BiCa₄Sr₄As₃F₁₀ in I4/mmm by ML-r²SCAN -> formation energy -3.25 eV/atom
La2Al3Br2O3F7 in P63mc by ML-r²SCAN -> formation energy -3.61 eV/atom